At the ML-DFT (r2SCAN) level, the (101) surface of Zn15Cu16SnS32 (I-4m2) shows a surface energy of 0.59 J/m².
According to ML-r2SCAN+U+rVV10, TlCF₃ (Pnma) has a shear modulus of 7.0 GPa.
According to ML-r2SCAN+rVV10, Bi₂CuBa (P6₃/mmc) has an energy of formation of -0.48 eV per atom.
At the ML-r2SCAN+rVV10 level, a-Si₀.₉₅Zr₀.₀₅O₀.₇₁N₀.₈₆ (remark: a learned potential made the glass) shows a formation energy of -1.85 eV/atom.
At the ML-r2SCAN+rVV10 level, hexagonal YSF(101̄0) with a cubic PbF₂(110) overlayer (remark: this method failed a lab check) shows a work of separation of 0.78 J/m².
At the ML-DFT (r2SCAN) level, the (130) facet of strontium gallate (SrGa₂O₄) (Pnma) shows an ionization potential of 5.11 eV.
According to ML-DFT (r2SCAN), PdNiK₄SbP₃ (Amm2) has an electronic permittivity by r2SCAN of 8.2.
At the ML model of a learned potential level, a-TiO₂–Al₂O₃–SiO₂ (63.5 mol% TiO₂, 17.6 mol% Al₂O₃, 18.8 mol% SiO₂) shows a density of 3.53 g/cm³.